Estimates, from a fitted model

Columns: ML-estimated band gap [eV]; ML-estimated high-frequency dielectric constant; ML-estimated tensile modulus [GPa]
SrFe0.9V0.1Si2O6: 3.0 3.0 132
Tl2FeSi3Se8: 1.7 6.6 31.3
Cs3MgIn3Se7: 2.5 4.6 25.9
TiSn6O8: 2.0 6.1 61
FeVS4 [I41/amd]: 0.72 12 82
Cs3InTe3: 2.4 4.5 16.5
Co3Cu2TeO8: 1.8 5.1 157
In1.65Ag0.4S2.6: 1.8 6.6 57
CdTb0.94CsSb0.06Se3: 2.4 5.3 36.9
PrYb0.1Sc0.9O3: 4.7 4.3 223
Li0.2Ag1.8CO3: 2.8 3.8 42.3
Cu6AsS5Cl: 1.5 7.5 67
K4MgSe6Si2: 3.0 4.2 30.4
CsGdHgTe3: 1.8 7.4 29.5
KTlSnS4: 2.2 5.2 24.7
VMg2N3: 2.5 5.7 162
H31N28Si: 4.8 2.6 16.2
Cs3.76Rb0.24GeP4Se12: 2.0 4.9 17.3
Na6PS5Br [F-43m]: 3.3 3.4 30.7
K2BaSiS4: 4.2 3.9 32.8
Na2MgI4: 4.6 3.4 21.2
Ce0.06La0.94RhO3: 1.3 7.6 160
RbTeCl3: 2.3 3.7 18.4
Cs2AgBi0.12Sb0.88Br6: 2.1 5.0 23.3